Predictions of a model fitted to DFT for known or invented materials (not calculations).

crystal & functional & remark & result \\
\hline
β-Ga₁.₅Al₀.₅O₃/β-Al₀.₅In₀.₂₅Ga₁.₂₅O₃ heterostructure, strained to β-Al₀.₇₅Ga₁.₂₅O₃ (001) & an ML model of a dielectric-dependent hybrid+SOC & this method failed a lab check & conduction-band edge of β-Al₀.₅In₀.₂₅Ga₁.₂₅O₃ above that of β-Al₀.₅Ga₁.₅O₃ -0.25 eV \\
Sr0.5Pb0.5Hf0.5Ge0.5O3/Sr0.5Pb0.5TiO3 on SrTiO3(001) & an ML model of a dielectric-dependent hybrid+SOC & this method failed a lab check & conduction-band edge of Sr₀.₅Pb₀.₅TiO₃ above that of Sr₀.₅Pb₀.₅Hf₀.₅Ge₀.₅O₃ -1.40 eV \\
BaSn0.5Ge0.5O3/KTaO3 on Ca0.5Pb0.5HfO3(001) & an ML model of a dielectric-dependent hybrid+SOC & this method failed a lab check & conduction-band edge of KTaO₃ above that of BaSn₀.₅Ge₀.₅O₃ 1.66 eV \\
β-Al₁.₅In₀.₂₅Ga₀.₂₅O₃/β-Al₁.₂₅In₀.₅Ga₀.₂₅O₃ heterostructure, strained to β-Al₀.₅Ga₁.₅O₃ (010) & an ML model of a dielectric-dependent hybrid+SOC & this method failed a lab check & conduction-band edge of β-Al₁.₂₅In₀.₅Ga₀.₂₅O₃ above that of β-Al₁.₅In₀.₂₅Ga₀.₂₅O₃ -0.63 eV \\
NaSbO3/PbZr0.5Sn0.5O3 on LSAT(001) & an ML model of a dielectric-dependent hybrid+SOC & this method failed a lab check & conduction-band edge of PbZr₀.₅Sn₀.₅O₃ above that of NaSbO₃ 1.18 eV \\
Pb₀.₅Ba₀.₅TiO₃/CaTiO₃ heterostructure, strained to SrTiO₃ (001) & an ML model of a dielectric-dependent hybrid+SOC & this method failed a lab check & conduction-band edge of CaTiO₃ above that of Ba₀.₅Pb₀.₅TiO₃ 0.34 eV \\
Ag₀.₅K₀.₅NbO₃/Pb₀.₅Ba₀.₅SnO₃ heterostructure, strained to Ba₀.₅Pb₀.₅SnO₃ (001) & an ML model of a dielectric-dependent hybrid+SOC & this method failed a lab check & conduction-band edge of Ba₀.₅Pb₀.₅SnO₃ above that of K₀.₅Ag₀.₅NbO₃ 0.01 eV \\
LaInO₃/LaY₀.₇₅Sc₀.₂₅O₃ heterostructure, strained to BiAl₀.₂₅Sc₀.₇₅O₃ (001) & an ML model of a dielectric-dependent hybrid+SOC & this method failed a lab check & conduction-band edge of LaSc₀.₂₅Y₀.₇₅O₃ above that of LaInO₃ 1.61 eV \\
PbTi₀.₇₅Hf₀.₂₅O₃/NaSbO₃ heterostructure, strained to SrTiO₃ (001) & an ML model of a dielectric-dependent hybrid+SOC & this method failed a lab check & conduction-band edge of NaSbO₃ above that of PbHf₀.₂₅Ti₀.₇₅O₃ -1.06 eV \\
KTaO₃/PbGe₀.₇₅Hf₀.₂₅O₃ heterostructure, strained to Ba₀.₅Ca₀.₅HfO₃ (001) & an ML model of a dielectric-dependent hybrid+SOC & this method failed a lab check & conduction-band edge of PbHf₀.₂₅Ge₀.₇₅O₃ above that of KTaO₃ -0.03 eV \\
β-Al₁.₅In₀.₂₅Ga₀.₂₅O₃/β-AlGa₀.₅In₀.₅O₃ heterostructure, strained to β-Al₀.₅In₀.₂₅Ga₁.₂₅O₃ (010) & an ML model of a dielectric-dependent hybrid+SOC & this method failed a lab check & conduction-band edge of β-AlIn₀.₅Ga₀.₅O₃ above that of β-Al₁.₅In₀.₂₅Ga₀.₂₅O₃ -0.91 eV \\
β-Ga₁.₇₅In₀.₂₅O₃/β-Ga₀.₅Al₁.₅O₃ heterostructure, strained to β-Al₀.₅In₀.₂₅Ga₁.₂₅O₃ (010) & an ML model of a dielectric-dependent hybrid+SOC & this method failed a lab check & conduction-band edge of β-Al₁.₅Ga₀.₅O₃ above that of β-In₀.₂₅Ga₁.₇₅O₃ 1.66 eV \\
β-Al₀.₇₅In₀.₅Ga₀.₇₅O₃/β-Al₀.₂₅In₀.₂₅Ga₁.₅O₃ heterostructure, strained to β-Al₀.₇₅Ga₁.₂₅O₃ (−201) & an ML model of a dielectric-dependent hybrid+SOC & this method failed a lab check & conduction-band edge of β-Al₀.₂₅In₀.₂₅Ga₁.₅O₃ above that of β-Al₀.₇₅In₀.₅Ga₀.₇₅O₃ -0.05 eV \\
KSb₀.₅Ta₀.₅O₃/SrHfO₃ heterostructure, strained to SrSnO₃ (001) & an ML model of a dielectric-dependent hybrid+SOC & this method failed a lab check & conduction-band edge of SrHfO₃ above that of KTa₀.₅Sb₀.₅O₃ 1.69 eV \\
Sr₀.₅Pb₀.₅Zr₀.₇₅Hf₀.₂₅O₃/BaTiO₃ heterostructure, strained to KNbO₃ (001) & an ML model of a dielectric-dependent hybrid+SOC & this method failed a lab check & conduction-band edge of BaTiO₃ above that of Sr₀.₅Pb₀.₅Zr₀.₇₅Hf₀.₂₅O₃ -1.38 eV \\
AgNbO₃/SrTi₀.₇₅Sn₀.₂₅O₃ heterostructure, strained to Ba₀.₅Ca₀.₅Hf₀.₇₅Ge₀.₂₅O₃ (001) & an ML model of a dielectric-dependent hybrid+SOC & this method failed a lab check & conduction-band edge of SrSn₀.₂₅Ti₀.₇₅O₃ above that of AgNbO₃ 0.72 eV \\